ML-DFT-r2SCAN gives monoclinic Nd-Al-Cr-Co compound Nd2Al8CrCo4 (P21) a plasma frequency of 1.8 eV.